Estimates for ideal, clean interfaces

According to ML-predicted r2SCAN+rVV10, orthorhombic ScGe2(010) on top of hexagonal CrSb(10-10) has an ideal work of separation of 1.59 J/m².

According to ML-predicted r2SCAN+rVV10, I-4 ZnAl2Se4(100) on P-4m2 AlInP2(001) [zincblende (100)] has an ideal work of separation of 0.41 J/m².

According to ML-predicted r2SCAN+rVV10, Ba(110) on HfSi(111) (FeB structure) (remark: this method has passed no lab check, and failed one on pairs that react) has an ideal work of separation of 1.59 J/m².

At the ML-predicted r2SCAN+rVV10 level, half-Heusler LiAlSi(110) on top of tetragonal InGaP2(112) [zincblende (110)] shows an ideal work of separation of 1.97 J/m².

According to ML-predicted r2SCAN+rVV10, MAX-phase Zr2InN(0001) on top of tetragonal Mo3B2(110) has an ideal work of separation of 5.38 J/m².

According to ML-predicted r2SCAN+rVV10, orthorhombic RuB2(001) on top of trigonal Tm2O2S(01-11) (remark: this method failed a lab check: work of separation) has an ideal work of separation of 1.71 J/m².

According to ML-predicted r2SCAN+rVV10, orthorhombic Rh2O3(100) on top of tetragonal ZnGa2S4(100) has an ideal work of separation of 1.13 J/m².

According to ML-predicted r2SCAN+rVV10, CsCl-type YAg(110) on top of rhombohedral RbSmO2(0001) (remark: this method failed a lab check: work of separation) has an ideal work of separation of 0.29 J/m².

At the ML-predicted r2SCAN+rVV10 level, CrB-type NiB(110) on top of hexagonal LiO(0001) (remark: this method failed a lab check: work of separation) shows an ideal work of separation of 1.09 J/m².

According to ML-predicted r2SCAN+rVV10, cubic Ni3Ge(111) on top of hexagonal Pr(0001) has an ideal work of separation of 2.97 J/m².

According to ML-predicted r2SCAN+rVV10, cubic YPt3(100) on top of tetragonal TaAs(103) has an ideal work of separation of 3.14 J/m².

At the ML-predicted r2SCAN+rVV10 level, P-6m2 WN(10-10) on Fm-3m Co2MnSn(110) shows an ideal work of separation of 2.42 J/m².

At the ML-predicted r2SCAN+rVV10 level, P63/mmc Ti(0001) on Fm-3m TbN(100) (remark: this method failed a lab check: work of separation) shows an ideal work of separation of 3.27 J/m².

At the ML-predicted r2SCAN+rVV10 level, TiSi2(111) [Fddd] on top of α-Al(110) shows an ideal work of separation of 2.08 J/m².

At the ML-predicted r2SCAN+rVV10 level, Ca(001)/tetragonal zirconia-type ZrO2(101) (remark: this method failed a lab check: a work of adhesion's change between two substrates) shows an ideal work of separation of 1.22 J/m².

At the ML-predicted r2SCAN+rVV10 level, tetragonal MgF2(110) on top of orthorhombic CaBr2(010) shows an ideal work of separation of 0.85 J/m².

At the ML-predicted r2SCAN+rVV10 level, Pbcn Mo2C(111) on Fm-3m Rh(111) shows an ideal work of separation of 4.49 J/m².

At the ML-predicted r2SCAN+rVV10 level, antifluorite Rh2P(110) on top of orthorhombic La3TaO7(001) (remark: this method failed a lab check: work of separation) shows an ideal work of separation of 1.46 J/m².

At the ML-predicted r2SCAN+rVV10 level, Pd(111)/TaB(111) (remark: this method has passed no lab check, and failed one on pairs that react) shows an ideal work of separation of 4.55 J/m².

At the ML-predicted r2SCAN+rVV10 level, I-43d Y2C3(110) on Pnma Sr3SiO(001) (remark: this method failed a lab check: work of separation) shows an ideal work of separation of 1.97 J/m².

At the ML-predicted r2SCAN+rVV10 level, CuPd(110)/Y2Si2O7(110) (remark: this method failed a lab check: a work of adhesion's change between two substrates) shows an ideal work of separation of 1.08 J/m².

At the ML-predicted r2SCAN+rVV10 level, α-Al(111) on top of cubic GaP(111)A (remark: this method failed a lab check: work of separation) shows an ideal work of separation of 1.54 J/m².

At the ML-predicted r2SCAN+rVV10 level, hexagonal NbSe2(0001) on top of tetragonal Ta2B(101) shows an ideal work of separation of 2.56 J/m².

According to ML-predicted r2SCAN+rVV10, La(001)/NiSi(111) (remark: this method has passed no lab check, and failed one on pairs that react) has an ideal work of separation of 2.92 J/m².

At the ML-predicted r2SCAN+rVV10 level, monoclinic TaAs2(20-1) on top of cubic SrF2(111) (remark: this method failed a lab check: work of separation) shows an ideal work of separation of 0.44 J/m².

At the ML-predicted r2SCAN+rVV10 level, hexagonal Hf5Al3N(10-10) on top of L12 ScRh3(100) shows an ideal work of separation of 5.63 J/m².

According to ML-predicted r2SCAN+rVV10, I4/mmm WSi2(110) on Cmc21 Cs2Se3(110) (remark: this method failed a lab check: work of separation) has an ideal work of separation of 1.1 J/m².

At the ML-predicted r2SCAN+rVV10 level, cubic VH2(111) on top of orthorhombic Ag2SeO4(001) (remark: this method failed a lab check: work of separation) shows an ideal work of separation of 1.44 J/m².

According to ML-predicted r2SCAN+rVV10, cubic VH2(110) on top of tetragonal InGaP2(001) [zincblende (100)] (remark: this method failed a lab check: work of separation) has an ideal work of separation of 1.76 J/m².

According to ML-predicted r2SCAN+rVV10, hexagonal TaB2(10-12) on top of cubic NbC(100) has an ideal work of separation of 3.46 J/m².

At the ML-predicted r2SCAN+rVV10 level, R-3m RbPrSe2(0001) on R-3m KLaS2(0001) shows an ideal work of separation of 1.16 J/m².

At the ML-predicted r2SCAN+rVV10 level, cubic HfW2(111) on top of rhombohedral TlBiTe2(0001) (remark: this method failed a lab check: work of separation) shows an ideal work of separation of 2.17 J/m².